# Output of a DFT surrogate for possibly hypothetical materials

Compound, Method, Remark, Schottky barrier Φn [eV]
GaN(0001̄)–NbSi₂ interface, ML-r2SCAN with HSE06 band edges, this method failed a lab check, 0.15
AlGaN₂(0001)–V₃Pt interface, ML-r2SCAN with HSE06 band edges, this method failed a lab check, 0.91
GaN(0001)–LaPb₃ interface, ML-r2SCAN with HSE06 band edges, this method failed a lab check, 0.98
α-Ga₂O₃(0001)–YAu interface, ML-r2SCAN with HSE06 band edges, this method failed a lab check, -0.01
InAs(001)–Mg₂Cu interface, ML-r2SCAN with HSE06 band edges, this method failed a lab check, -0.61
ZnO(101̄0)–Rh₂P interface, ML-r2SCAN with HSE06 band edges, this method failed a lab check, 0.07
6H-SiC(0001̄)–TaIr interface, ML-r2SCAN with HSE06 band edges, this method failed a lab check, 0.87
V5Si3 on GaP(001), ML-r2SCAN with HSE06 band edges, this method failed a lab check, 1.15